Values estimated by a neural network for real and hypothetical materials (not first-principles results):

ML-r2SCAN predicts that Sr₈La₁₄Mg₄O₃₃ in P1̄ has an energy separation ΔE to the next valence band of 0.005 eV.
ML-r²SCAN+rVV10 predicts that Ba₂MnAs₂ in Cmc2₁ has an energy separation ΔE to the next valence band of 0.016 eV.